ordered Ge0.3125Si0.6875 (Cm), substitutional boron on the germanium site (BGe) by ML-r2SCAN with HSE06 band edges (remark: further charges may be stable) → charge-state transition level (0/−1) referenced to the VBM 0.02 eV
monoclinic BiBa2SbO6, substitutional cobalt on the oxygen site (CoO) by ML-r2SCAN with HSE06 band edges (remark: further charges may be stable) → charge-state transition level (0/−1) referenced to the VBM 1.86 eV
TaBa2N3 (C2/c), missing nitrogen atom (VN) by ML-DD-RSH-CAM (remark: further charges may be stable) → charge-state transition level (0/−1) referenced to the VBM 3.43 eV
PuCe3O8 (Cmmm), hydrogen in an interstitial position (H_i) by ML-DD-RSH-CAM (remark: further charges may be stable) → charge-state transition level (0/−1) referenced to the VBM 3.39 eV
Lu2BaSb2O7 (R32), missing oxygen atom (VO) by ML-DD-RSH-CAM (remark: further charges may be stable) → charge-state transition level (0/−1) referenced to the VBM 4.57 eV
Mg2As2O7 (C2/c), substitutional lithium on the magnesium site (LiMg) by ML-DFT-HSE06 (remark: further charges may be stable) → charge-state transition level (0/−1) referenced to the VBM 1.09 eV
Ba2SrBi2O6 (C2/m), barium-on-strontium antisite (BaSr) by ML-DD-RSH-CAM (remark: further charges may be stable) → charge-state transition level (0/−1) referenced to the VBM 3.82 eV
ScBiSr2O6 (P21/c), substitutional indium on the scandium site (InSc) by ML-r2SCAN with HSE06 band edges (remark: further charges may be stable) → charge-state transition level (0/−1) referenced to the VBM 3.69 eV
ZnIn2SnP4 (I-42m), Fe on Zn's site by ML-DD-RSH-CAM (remark: further charges may be stable) → charge-state transition level (0/−1) referenced to the VBM 1.47 eV
In4CdP4S (R3m), substitutional nickel on the indium site (NiIn) by ML-r2SCAN+rVV10 with HSE06 band edges (remark: further charges may be stable) → charge-state transition level (0/−1) referenced to the VBM 0.57 eV
ordered Ga0.25Al1.75O3 (R-3), substitutional magnesium on the gallium site (MgGa) by ML-r2SCAN with HSE06 band edges (remark: further charges may be stable) → charge-state transition level (0/−1) referenced to the VBM 1.41 eV
LiNaKAs (Pmn21), missing lithium atom (VLi) by ML-DFT-HSE06 (remark: further charges may be stable) → charge-state transition level (0/−1) referenced to the VBM 0.25 eV
ordered Nb2SiTe1.5S1.5 (Cc), silicon-on-tellurium antisite (SiTe) by ML-r2SCAN+rVV10 with HSE06 band edges (remark: further charges may be stable) → charge-state transition level (0/−1) referenced to the VBM 0.20 eV
Hf7ZrO16 (P-1), Al on Zr's site by ML-r2SCAN with HSE06 band edges (remark: further charges may be stable) → charge-state transition level (0/−1) referenced to the VBM 1.11 eV
Sr3P6O6N8 (Pmm2), missing nitrogen atom (VN) by ML-r2SCAN with HSE06 band edges (remark: further charges may be stable) → charge-state transition level (0/−1) referenced to the VBM 2.96 eV
Y2O3 (Ia-3), C on O's site by ML-DD-RSH-CAM (remark: further charges may be stable) → charge-state transition level (0/−1) referenced to the VBM 4.55 eV
SrO2 (C2/c), substitutional fluorine on the oxygen site (FO) by ML-DFT-HSE06 (remark: further charges may be stable) → charge-state transition level (0/−1) referenced to the VBM 1.67 eV
Te (R-3), substitutional nitrogen impurity (NTe) by ML-DD-RSH-CAM (remark: further charges may be stable) → charge-state transition level (0/−1) referenced to the VBM 0.00 eV
Ga2Se3 (Cc), substitutional antimony on the selenium site (SbSe) by ML-r2SCAN with HSE06 band edges (remark: further charges may be stable) → charge-state transition level (0/−1) referenced to the VBM 0.82 eV
ZnSiSbP (Cc), substitutional aluminum on the silicon site (AlSi) by ML-DFT-HSE06 (remark: further charges may be stable) → charge-state transition level (0/−1) referenced to the VBM 0.02 eV
AcRb2F5 (Cmcm), substitutional zirconium on the actinium site (ZrAc) by ML-r2SCAN with HSE06 band edges (remark: further charges may be stable) → charge-state transition level (0/−1) referenced to the VBM 7.85 eV
K2SeO3 (P21/c), K vacancy by ML-r2SCAN with HSE06 band edges (remark: further charges may be stable) → charge-state transition level (0/−1) referenced to the VBM 1.44 eV
Al2Te3 (Cc), substitutional silicon on the aluminum site (SiAl) by ML-r2SCAN+rVV10 with HSE06 band edges (remark: further charges may be stable) → charge-state transition level (0/−1) referenced to the VBM 1.31 eV
gittinsite (ZrCaSi2O7), substitutional lithium on the calcium site (LiCa) by ML-r2SCAN with HSE06 band edges (remark: further charges may be stable) → charge-state transition level (0/−1) referenced to the VBM 1.46 eV
TcSn2Zr12SiO32 (Fmm2), missing tin atom (VSn) by ML-DFT-HSE06 (remark: further charges may be stable) → charge-state transition level (0/−1) referenced to the VBM 1.08 eV
NaLi11P4 (R-3m), P vacancy by ML-DD-RSH-CAM (remark: further charges may be stable) → charge-state transition level (0/−1) referenced to the VBM 2.37 eV
Al2SiO5 (Pnma), substitutional cobalt on the aluminum site (CoAl) by ML-DFT-HSE06 (remark: further charges may be stable) → charge-state transition level (0/−1) referenced to the VBM 2.97 eV
BiAgSe2 (R-3m), substitutional lead on the bismuth site (PbBi) by ML-r2SCAN with HSE06 band edges (remark: further charges may be stable) → charge-state transition level (0/−1) referenced to the VBM 0.00 eV
BaBPO5 (P3221), substitutional nickel on the boron site (NiB) by ML-r2SCAN with HSE06 band edges (remark: further charges may be stable) → charge-state transition level (0/−1) referenced to the VBM 2.35 eV
MgGe2O5 (Cmcm), Mg on Ge's site by ML-r2SCAN with HSE06 band edges (remark: further charges may be stable) → charge-state transition level (0/−1) referenced to the VBM 1.51 eV
AgCu2AsS4 (Pmn21), V on Ag's site by ML-DFT-HSE06 (remark: further charges may be stable) → charge-state transition level (0/−1) referenced to the VBM 1.13 eV
Be2AgBTe4 (I-42m), substitutional cadmium on the silver site (CdAg) by ML-r2SCAN with HSE06 band edges (remark: further charges may be stable) → charge-state transition level (0/−1) referenced to the VBM 1.88 eV